Estimates, from a fitted model

Table. ML-estimated band gap [electron volts].
La2Cd2Te2O3 = 2.2
KO₄PPb = 4.5
Ge₀.₄Sn₀.₆In₂Te₄ = 0.77
Eu0.7Sr0.3Cl2 = 3.7
Ga₂S₃SeZn = 3.3
Mg₀.₉₉Zn₀.₀₁O = 7.7
B₂NaO₆Sb = 4.4
Al₅Cd₄CsTe₁₂ = 2.2
Cd₉Cs₇GdTe₁₄ = 2.1
Ag₂BaS₄Si = 2.4
CdCeRbSe₃ = 2.3
Sn₂SbSe₁.₇₆S₀.₂₄I₃ = 1.5
Cu2ZnSn0.17Ge0.83S4 = 2.0
K3Ta2VO11 = 2.9
BBr₂CsMg₂O₃ (R32) = 6.6
Al₂Ba₃O₆ = 5.3
B₆C₂₀F₁₂Rb₂Se₂ = 3.3
Dy₀.₂₃TaFe₀.₇₇O₄ = 2.2
Ge₀.₂Te₀.₄₃Pb₀.₈Se₀.₅₇ = 0.36
BaIn₃N₅Zr = 1.8
Ba₄S₉Sc₂Si = 2.8
Zn0.91Hg0.09Se = 2.0
Mn₀.₄₈Zn₀.₅₂SiN₂ = 3.8
AgNbO₂.₂S₀.₈ = 1.9